Source of all values: a machine-learned model estimating the named method's output, not calculations or measurements. Some random noise has been added.

Property: pairing energy (> 0 is attractive) for neutral defects; system: a vacancy of Ca next to Mo on Ca's site in CaF2 (Fm-3m); ML-estimated HSE06 hybrid DFT value: about 7.6 eV.
In the case of the Ba_Si–Ta_Si pair in diamond cubic Si, the Eb (positive if bound) for neutral defects from ML-estimated HSE06 hybrid DFT is 3.3 eV.
When the Mg$_{\mathrm{N}}$–Sr$_{\mathrm{N}}$ complex in orthorhombic Si$_{2}$N$_{2}$O (disilicon dinitride oxide) (Cmc2$_{1}$) is treated with ML-estimated HSE06 hybrid DFT, the binding energy (positive if they attract) (between neutral defects) is about 1.32 eV.
In the case of a chlorine-for-oxygen substitution paired with an oxygen self-interstitial in magnesium monoxide (Fm$\bar{3}$m), the association energy for neutral defects (positive = bound) from ML-estimated HSE06 hybrid DFT is about 2.9 eV.
For substitutional selenium neighboring interstitial hydrogen in Si-I, ML-estimated HSE06 hybrid DFT gives the E<sub>b</sub> (neutral pair from neutral constituents, positive = bound) as 1.3 eV.
Estimated complex binding energy for neutral defects (positive if bound) for Pd on Ga's site next to interstitial Ta in CuAu-I ordered InGaAs2 (P-4m2, an ordered alloy) (ML-estimated HSE06 hybrid DFT): about 2.0 eV.
With ML-estimated r2SCAN+rVV10, the work of separation after relaxation for the Sn (100)/SiO$_2$ (111) (α-cristobalite structure) interface after the addition of oxygen impurities at 1.3e15 cm⁻² (remark: this method failed a lab check: a work of adhesion's change between two substrates) is 0.47 J/m2.
With the ML-estimated r2SCAN meta-GGA functional, the segregation energy (negative when the best interface site is more stable than a site inside the semiconductor) for Pd$_3$Sn (relaxed from COD 9004160) on SiGe (001) with the iron interstitial at the interface (remark: an idealized interface) works out to about -1.9 eV.
The ML-estimated HSE06 hybrid DFT result for the complex binding energy (positive if bound) for neutral pair from neutral constituents of the boron-carbon pair (B_Ca–C_Ca) in cubic CaF2 is 1.6 eV.
Density functional theory with ML-estimated r2SCAN meta-GGA puts the work of adhesion (energy per area to part the interface into relaxed surfaces, leaving the impurity where the energy is lower) for an interface holding 1.3e15 phosphorus atoms per square centimetre between Co (0001) and ZrO$_2$ (101) (tetragonal zirconia structure) (remark: not checked against measurements) at 0.3 J/m2.
The ML-estimated r2SCAN+rVV10 value of the relaxed work of separation (cost per unit area of detaching the film, with the impurity on the more favourable face) for the interface between Co (0001) and Al-terminated LiAlO$_2$ (101) (γ-LiAlO2 structure) containing hydrogen at 1/2 monolayer coverage (remark: this method failed a lab check: a work of adhesion's change between two substrates) is about 1.1 J/m2.
The ML-estimated r2SCAN+rVV10 result for the relaxed work of separation (cost per unit area of detaching the film, with the impurity on the more favourable face) of the Pt (001)/Li$_2$O (110) (antifluorite structure) interface with 3.4 atoms/nm² of chlorine (remark: this method failed a lab check: a work of adhesion's change between two substrates) is 0.6 J/m2.
Density functional theory with ML-estimated r2SCAN meta-GGA puts the segregation energy (best interface site versus semiconductor bulk, negative values favour pile-up) for the bismuth-on-Si substitution placed at the Hf$_5$Ga$_3$-on-Si (001) interface (remark: an idealized interface) at -1.4 eV.
